Neural-network predictions for possibly hypothetical materials (not first-principles results)

BaBi4Fe5O15 (space group P1, triclinic) by ML-r2SCAN+U → hole mass 3.3 m_e
Li2PtO2 (space group Immm), (121) surface by ML-r2SCAN → surface energy 0.88 J/m2
F-43m BeSe(110) on I-42d CuInSe2(110) by ML-r2SCAN+rVV10 with HSE06 band edges → valence offset (film less substrate) -0.83 eV
amorphous SiO2/HfO2 with a mixed-oxide dipole layer (50% Al, 50% Zr, 10.9×10¹⁴ cations/cm²) by ML-r2SCAN (remark: a learned potential made the glass; this method failed a lab check; the HfO2 is largely crystalline) → threshold shift 0.038 V